At the ML-r²SCAN level, the (2 1 0) surface of Sc2MgCo2 (space group P4/mbm, #127) shows an E_surf of 1.50 J/m^2.

According to ML-r²SCAN, the (0 1 0) surface of YCo3Ru12C4 (space group Cm, #8) has an E_surf of 2.48 J/m^2.

At the ML-r2SCAN+rVV10 level, the (0 6 1) surface of Tl2SiTeSe2 (space group Cmcm, #63) shows an E_surf of 0.25 J/m^2.

According to ML-r2SCAN+rVV10, the (0 0 1) surface of CsAlAs2Se5 (space group P1, #1) has an E_surf of 0.22 J/m^2.

According to ML-r²SCAN, the (1 1 0) surface of Er2Pd6Be (space group Fm-3m, #225) has an E_surf of 1.67 J/m^2.

According to ML-r²SCAN, the (1 0 1) surface of Ca3AgSn3 (space group Imm2, #44) has an E_surf of 0.63 J/m^2.

At the ML-r2SCAN+rVV10 level, the (0001) surface of MgTeAs2 (space group R3m, #160) shows an E_surf of 0.24 J/m^2.

At the ML-r²SCAN level, the (0 1 0) surface of AuCd8In15Br32 (space group Cm, #8) shows an E_surf of 0.12 J/m^2.

At the ML-r2SCAN+rVV10 level, the (1 0 0) surface of MnRh2Te4 (space group C2/m, #12) shows an E_surf of 0.60 J/m^2.

According to ML-r²SCAN, the (0001) surface of HfRu5Cu2 (space group P3) has an E_surf of 1.69 J/m^2.

According to ML-r2SCAN+rVV10, the (0 0 1) surface of C12H12F5NO4Ti (space group P-1, #2) has an E_surf of 0.12 J/m^2.

According to ML-r²SCAN, the (2 1 1) surface of ScC (space group Fm-3m, #225) has an E_surf of 1.26 J/m^2.

At the ML-r2SCAN+rVV10 level, the (10-12) surface of Ce3FeInS7 (space group P63, #173) shows an E_surf of 0.79 J/m^2.

According to ML-r²SCAN, the (12-32) surface of AgPdSe2 (space group R-3m, #166) has an E_surf of 0.49 J/m^2.

According to ML-r2SCAN+rVV10, the (0 1 1) surface of Fr6Ba2NaBiO7 (space group P21/c, #14) has an E_surf of 0.35 J/m^2.

According to ML-r2SCAN+rVV10, the (10-10) surface of Nb4CuC2S (space group P-6m2) has an E_surf of 2.12 J/m^2.

At the ML-r²SCAN level, the (1 0 -1) surface of Ca2MgPtO6 (space group P21/c, #14) shows an E_surf of 1.30 J/m^2.

At the ML-r2SCAN+rVV10 level, the (010) surface of BiNbO4 (space group Pnna) shows an E_surf of 0.83 J/m^2.

According to ML-r2SCAN+rVV10, the (1 0 0) surface of spinel Lu2MnS4 has an E_surf of 0.86 J/m^2.

At the ML-r²SCAN level, the (0 0 1) surface of InHfN2 (space group P4/mmm, #123) shows an E_surf of 0.47 J/m^2.

At the ML-r2SCAN+rVV10 level, the (110) surface of Nd4S3Br6 (space group C2/c) shows an E_surf of 0.43 J/m^2.

At the ML-r²SCAN level, the (20-21) surface of Zr2GeAs (space group P-6m2) shows an E_surf of 1.39 J/m^2.

According to ML-r²SCAN, the (1 1 2) surface of Ca2Mg3 (space group Immm, #71) has an E_surf of 0.67 J/m^2.

At the ML-r2SCAN+rVV10 level, the (1 0 0) surface of Ga4SnSb2Te (space group I-4, #82) shows an E_surf of 0.73 J/m^2.

At the ML-r2SCAN+D4 level, the (01-12) surface of Sc4Re2B5 (space group P3121, #152) shows an E_surf of 2.25 J/m^2.

At the ML-r²SCAN level, the (1 0 -2) surface of FeNb5O14 (space group P-1, #2) shows an E_surf of 0.76 J/m^2.

At the ML-r2SCAN+rVV10 level, the (20-21) surface of La2FeIn2As3 (space group P-6m2) shows an E_surf of 0.94 J/m^2.

At the ML-r²SCAN level, the (100) surface of Mo3Al (space group Pm-3n) shows an E_surf of 3.00 J/m^2.

According to ML-r²SCAN, the (2 0 1) surface of MnCoB2 (space group Pmma, #51) has an E_surf of 2.32 J/m^2.

According to ML-r²SCAN, the (1 3 1) surface of BaC2 (space group Cmmm, #65) has an E_surf of 0.39 J/m^2.

At the ML-r²SCAN level, the (21-31) surface of Ho6HfO12 (space group R-3, #148) shows an E_surf of 0.98 J/m^2.

According to ML-r²SCAN, the (0 2 3) surface of Ca3Al2Si3 (space group Cmcm, #63) has an E_surf of 0.80 J/m^2.